{"compound": "Mo₆CAs₅", "space_group": "P2/m, No. 10", "method": "ML-DFT (r2SCAN)", "bulk modulus [GPa]": 191}
{"compound": "Zr₈CO₃", "space_group": "C2/m, No. 12", "method": "ML-DFT (r2SCAN)", "bulk modulus [GPa]": 156}